Machine-learning estimates, not calculations

{"formula": "SiGe(110)/Ba2NF(10-14) interface", "xc": "surrogate r²SCAN+rVV10", "interface separation energy [J m⁻²]": 1.38}
{"formula": "MgAg(110)/HfSiO4(110) interface", "xc": "surrogate r²SCAN+rVV10", "remark": "this method failed a lab check: work of separation", "interface separation energy [J m⁻²]": 0.83}